README: all listed values are machine-learned estimates of what the stated method would give and should not be cited as calculations or measurements. Some random noise has been added.

Our surrogate r2SCAN+rVV10 estimate of the separation energy per unit area (after relaxation, impurity kept on the side that minimizes the energy) for Li(110) in contact with ζ-Fe2N-type Mo2C(111) across an interface containing H at a dose of 5.1e14 cm^-2 (remark: this method has passed no lab check, and failed one on pairs that react) is 2.60 J/m².
The relaxed film-substrate work of separation for a layer of Al(001) on a substrate of TiO2(110) (rutile structure) with F at 7.3 atoms per nm² sandwiched between them (remark: this method failed a lab check: a work of adhesion's change between two substrates), according to surrogate r2SCAN+rVV10, is 1.8 J/m2.
Within the surrogate r2SCAN+rVV10 approximation, the relaxed separation work for the Ag(111)/molybdenum disilicide-type MoSi2(001) junction incorporating P at 2/3 monolayer coverage (remark: this method has passed no lab check, and failed one on pairs that react) takes the value 1.20 J/m2.
Applied to the Au(001)-on-VN(110) (rock salt structure) interface carrying 5.6 atoms of O per square nanometre (remark: this method has passed no lab check, and failed one on pairs that react), surrogate r2SCAN+rVV10 gives the work of separation after relaxation as about 1.0 J/m2.
For a defect pair in germanium with C substituting for Ge next to Ga on a host lattice site, the binding energy (neutral pair relative to its separate neutral parts, positive if bound) expected from surrogate HSE06 is 0.5 eV.
Modelling a vacancy decorated with three C and one Bi on adjacent substitutional sites in germanium with surrogate HSE06, one finds that the total binding energy (energy released on assembling the neutral cluster from isolated neutral defects) is about 2.5 eV.
System: ZnO containing substitutional Bi on the O site and the B_i defect as nearest neighbours; functional: surrogate HSE06; pair binding energy (energy of the isolated neutral defects minus that of the neutral pair): about 0.97 eV.
The neutral complex binding energy for P occupying one Ti site in the first coordination shell of an empty Ti lattice site in anatase TiO2, according to surrogate HSE06, is 3.5 eV.
Surrogate r2SCAN+rVV10 predicts the work of separation for NiAl(110) on K-ended cubic perovskite-type KMgF3(001) with an amount of S equivalent to 0.31 ML where the two meet (remark: this method failed a lab check: a work of adhesion's change between two substrates) to be about 0.19 J/m².
Entry for Sn at a site normally held by Si sitting between the Ga film and the Si(111) surface (remark: an idealized interface): surrogate r2SCAN minimum segregation energy (interface minus semiconductor interior, at the most favourable site) = -0.1 eV.
The table lists the surrogate r2SCAN best-site segregation energy (interface minus semiconductor interior) for one Na atom in an interstitial position at the buried interface of Nb (bcc)-covered SiGe(001) (remark: an idealized interface) as -1.58 eV.
Question: For Br substituting for O as a nearest neighbour of C at an interstitial site in α-Al2O3, what is the pair binding energy (energy of the isolated neutral defects minus that of the neutral pair) in surrogate HSE06? Answer: about 3.7 eV.
Surrogate HSE06 | the first-neighbour pair formed by one Sb atom in place of a host O atom and an interstitial B atom in Y2O3 (Ia-3) | pair dissociation energy (energy needed to split the neutral pair into isolated neutral defects) | about 4.0 eV
For one Ti atom in place of a host Si atom adjacent to Au at an interstitial site in SiC (F-43m), the surrogate HSE06 pair binding energy (energy of the isolated neutral defects minus that of the neutral pair) is about 0.9 eV.
The separation energy per unit area (after relaxation, impurity kept on the side that minimizes the energy) that surrogate r2SCAN+rVV10 assigns to the Pd(001)/rhombohedral oxyfluoride-type YOF(0001) junction incorporating 8.9 atoms of C per square nanometre (remark: this method failed a lab check: a work of adhesion's change between two substrates) is 0.6 J/m2.
Q: What is the surrogate HSE06 neutral complex binding energy for the first-neighbour pair formed by a single F interstitial and Cr on the Ge sublattice in SiGe, ordered as zinc blende (the real alloy is random)? A: 1.33 eV.
